Surrogate-model predictions

* 3C-SiC, C_Si-W_C complex: ML-HSE06 defect-pair binding energy for C_Si(0) + W_C(+1) + e⁻ → C_Si–W_C(0) 2.36 eV
* bixbyite In2O3 (Ia-3), Ga on In's site next to La on In's site: ML-predicted HSE06 binding energy of the pair in charge state 0 0.16 eV
* wurtzite AlN (P63mc), nearest-neighbor pair of substitutional Ti on the Al sublattice and a C_Al substitution: ML-predicted HSE06 binding energy (positive if they attract) (Fermi level at the valence band's top) -0.27 eV
* zinc-blende GaAs (F-43m), single Se atom replacing As immediately neighbouring a vacancy on the Ga sublattice: ML-predicted HSE06 (remark: shallow levels aren't counted) -1/-2 level relative to the VBM 0.45 eV
* wurtzite BeO, Sc(Be) diffusing via V(Be) with charge -1: surrogate HSE06 activation energy for migration 2.77 eV
* wurtzite GaN (P63mc), substitutional Cd on the Ga site adjacent to W occupying one Ga site: surrogate HSE06 pair binding energy for a Fermi level at the valence band's top 0.99 eV
* monoclinic HfO2, magnesium atom occupying a hafnium site next to an O_i interstitial: surrogate HSE06 binding energy associated with Mg_Hf(0) + O_i(0) → Mg_Hf–O_i(0) 1.41 eV
* rock-salt MgO, extra C atom between lattice sites immediately neighbouring the O vacancy: surrogate HSE06 binding energy with pair and constituents neutral 2.47 eV